Neither calculated nor measured, every value below is a machine-learned model's estimate of what the named method would find. Some random noise has been added.

Within ML-estimated r2SCAN+rVV10, the relaxed separation energy per unit area for an overlayer of In(101) on B-terminated aluminium diboride-type VB₂(0001) with Cl at a coverage of 0.43 ML at the buried interface (remark: this method has passed no lab check, and failed one on pairs that react) comes to about 1.3 J/m^2.
The short answer is that the ML-estimated r2SCAN work of separation for zabuyelite-type Li₂CO₃(001) covered first with Cl at 9.7 atoms per nm² and then with Rh(111) (remark: not checked against measurements) is 0.26 J/m^2.
Question: For Ru on Be's site next to interstitial Nb in wurtzite BeO (P63mc), what is the E$_b$ (energy released on pairing) for neutral pair from neutral constituents in ML-estimated HSE06? Answer: 3.94 eV.
If you need the interfacial segregation energy (energy at the preferred interface site, taking the semiconductor interior as zero) for the PdGa₅/Si(100) interface with S substituting for Si (remark: an idealized interface), ML-estimated r2SCAN gives -2.5 eV.
In the case of a single Mn interstitial at the Si(100) face beneath a layer of ZrRh₃ (remark: an idealized interface), the segregation energy (negative when the best interface site is more stable than a site inside the semiconductor) from ML-estimated r2SCAN is about -1.6 eV.
What does ML-estimated r2SCAN give for the relaxed film-substrate work of separation of the Ga(010)/rutile-type MgF₂(110) boundary decorated with S at 1/2 monolayer coverage (remark: not checked against measurements)? about 0.5 J/m^2.
For Cu(111) on rhombohedral trifluoride-type AlF₃(011̄2) with P at 0.62 monolayer coverage between them (remark: not checked against measurements), the ML-estimated r2SCAN relaxed film-substrate work of separation is 0.2 J/m^2.
The predicted pairing energy (energy released on pairing) for neutral pair from neutral constituents for N on O's site next to Te on O's site in ceria (CeO2) (Fm-3m), using ML-estimated HSE06, is about 1.0 eV.
In ML-estimated HSE06, the binding energy (positive if they attract) (between neutral defects) associated with a complex of indium at the tin position and interstitial boron (In_Sn–B_i) in α-SnO is 1.04 eV.
ML-estimated HSE06 puts the full dissociation energy (cost of separating the cluster into a vacancy and individual dopants, all neutral) for a vacancy with one C and three B on neighbouring lattice sites in α-germanium at 0.4 eV.
ML-estimated HSE06 predicts the pairing energy (neutral defects, isolated defects minus complex) for a pair made of a W interstitial and a Ta interstitial in GaAs to be 1.7 eV.
The ML-estimated r2SCAN+rVV10 result for the interfacial work of separation of Ru(0001) deposited over 4.5e14 atoms/cm² of Cr on ZrO₂(1̄11) (baddeleyite type) (remark: this method failed a lab check: a work of adhesion's change between two substrates) is about 1.62 J/m^2.
In this work, the binding energy of the complex (neutral pair from neutral constituents, positive = bound) for a S dopant on a C site complexed with vanadium at an interstitial site in 3C-silicon carbide at the ML-estimated HSE06 level is about -0.1 eV.
ML-estimated HSE06 binding energy (positive if they attract) (between neutral defects) for a complex of substitutional manganese and substitutional phosphorus (MnGe–PGe) in diamond-cubic Ge (Fd-3m, no. 227): about 2.1 eV.
Property: binding energy Eb (neutral defects, > 0 is attractive); system: the Pt–B complex (Pt_i–B_i) in diamond cubic silicon; ML-estimated HSE06 value: 1.4 eV.
If ML-estimated HSE06 is used for gallium on the germanium site complexed with interstitial boron (Ga_Ge–B_i) in zincblende GeSi (an ordered alloy), the resulting Eb (energy cost of separating the pair) for neutral pair from neutral constituents is 1.5 eV.
